Values estimated by a neural network for real and hypothetical materials (not calculations).

[ML-r2SCAN] HfZrBe4Si4W2C4 (P4mm): mean atomic volume = 11 Å³ per atom
[ML-r2SCAN] trigonal Hf8GeH2ClO2 (#156): mean atomic volume = 16 Å³ per atom
[ML-r2SCAN+U] triclinic Li3GeHP2O8 (#2): mean atomic volume = 10 Å³ per atom
[ML-r2SCAN] monoclinic TaSiIr2Rh4 (#11): mean atomic volume = 14 Å³ per atom
[ML-r2SCAN] ZrTi3Ag8 (Cm): mean atomic volume = 18 Å³ per atom
[ML-r2SCAN] orthorhombic ordered Ti1.5Zr0.5As (#26): mean atomic volume = 17 Å³ per atom
[ML-r2SCAN+rVV10] Cs3K(O2)3 (R-3c): mean atomic volume = 21 Å³ per atom
[ML-vdW-DF3-opt2] LiAu2Cd (I-4m2): mean atomic volume = 17 Å³ per atom
[ML-r2SCAN+rVV10] C8H10I2O2Ru (C2): mean atomic volume = 12 Å³ per atom
[ML-r2SCAN+rVV10] AgGeTe2 (Pmn21): mean atomic volume = 30 Å³ per atom
[ML-r2SCAN] orthorhombic SrPbCuS3 (#62): mean atomic volume = 23 Å³ per atom
[ML-r2SCAN] ZnAlCrS4 (P3m1): mean atomic volume = 18 Å³ per atom
[ML-r2SCAN] Ba4AlZn9SnPt6 (F-43m): mean atomic volume = 22 Å³ per atom
[ML-r2SCAN] monoclinic ZrFe2MoN4 (#8): mean atomic volume = 11 Å³ per atom
[ML-r2SCAN] Sc3Ru2InB8Sb (P3m1): mean atomic volume = 12 Å³ per atom
[ML-r2SCAN+rVV10] TiNb2Mo (Immm): mean atomic volume = 17 Å³ per atom